# Output of a DFT surrogate for real and hypothetical materials (not simulated directly)

[ML-r2SCAN with HSE06 band edges] AgCd2GaS4 in I-42m, Li on Cd's site, in the growth that favours it most (remark: further charges may be stable): formation energy with Fermi level in mid gap = 0.3 eV
[ML-HSE] yttrium bismuth indium oxide YBi2InO6 in P21, No. 4, Nb atom occupying a Bi lattice site (Nb_Bi) (remark: further charges may be stable): transition level above valence band (0/-1) = 3.5 eV
[ML-r2SCAN+rVV10 with HSE06 band edges] MgGa2O4(001) with a Ta(110) overlayer: electron barrier = 0.9 eV
[ML-r2SCAN+rVV10] Fr2VSCl5 in I4mm: hole mass = 3 m_e
[ML-r²SCAN] calcium strontium oxide CaSr2O3 in P-3m1, No. 164, (10-12)-oriented surface, from the bulk band edges: ionization potential = 4.1 eV
[ML-r²SCAN] intermetallic La4Rh3 in R-3, No. 148: shear modulus = 16 GPa
[ML-r2SCAN+rVV10] amorphous Cu63Al31Y6 oxide (remark: a learned potential made the glass): density = 4.7 g/cm³
[ML-r2SCAN+U] cobalt titanium vanadium oxide CoTiVO6 in P-1, No. 2: formation energy = -2.3 eV per atom